Values estimated by a neural network for possibly hypothetical materials:

With ML-r²SCAN+rVV10, we obtain for monoclinic Ba3CdSe4 in No. 12 a formation energy from the elements of -1.92 eV atom⁻¹.
Calculations on V3Zn4IrC5 in P31c with ML-r²SCAN yield a formation energy from the elements of -0.18 eV atom⁻¹.
Calculations on monoclinic La4MgSiAg3Ru5 in No. 10 with ML-r²SCAN yield a formation energy from the elements of -0.34 eV atom⁻¹.
With ML-r²SCAN, we obtain for tetragonal CaSe3O3 in No. 123 a formation energy from the elements of -1.21 eV atom⁻¹.
With ML-r²SCAN, we obtain for hexagonal Ta3Ti2V5Ga2Ir5Pt3 in No. 186 a formation energy from the elements of -0.71 eV atom⁻¹.
With ML-GGA-PBEsol, we obtain for tetragonal Th2VGe6 in No. 140 a formation energy from the elements of -0.52 eV atom⁻¹.
Calculations on Ba4Al3Ni in Pmm2 with ML-r²SCAN+rVV10 yield a formation energy from the elements of -0.15 eV atom⁻¹.
With ML-HSE, we obtain for Ba4TmLuGe2O9 in Pnma a formation energy from the elements of -2.73 eV atom⁻¹.
Calculations on cubic MgAg2Al in No. 225 with ML-r²SCAN yield a formation energy from the elements of -0.15 eV atom⁻¹.
With ML-r²SCAN, we obtain for cubic MgCuAl in No. 216 a formation energy from the elements of -0.07 eV atom⁻¹.
Calculations on monoclinic NaAlSi5Sn6 in No. 12 with ML-r²SCAN yield a formation energy from the elements of 0.06 eV atom⁻¹.
With ML-r²SCAN, we obtain for Be3Sc2Zr3O12 in Ia-3d a formation energy from the elements of -3.46 eV atom⁻¹.